Within ML-r2SCAN+rVV10, Im-3m Cr(100) on P-4m2 AlInP2(100) [zincblende (110)] (remark: this method failed a lab check) is found to have a work of separation of 2.13 J/m². Within ML-r2SCAN+rVV10, trigonal HfS2(0001) covered by hexagonal Sr(10-10) (remark: this method failed a lab check) is found to have a work of separation of 1.54 J/m². Within ML-r2SCAN+rVV10, α-CaF2(110) covered by tetragonal Ni3P(110) (remark: this method failed a lab check) is found to have a work of separation of 0.61 J/m². Within ML-r2SCAN+rVV10, P63/mcm Zr5Al3C(10-10) on Pm-3m BaSnO3(100), fit 2 (remark: this method failed a lab check) is found to have a work of separation of 3.09 J/m².